monolayer WS2 on Cu(110) by ML-r2SCAN+rVV10 → work of separation without relaxation 0.97 J/m^2
AlTi₃S₆ in P-1, (010) surface by ML-r2SCAN → electron work function 4.86 eV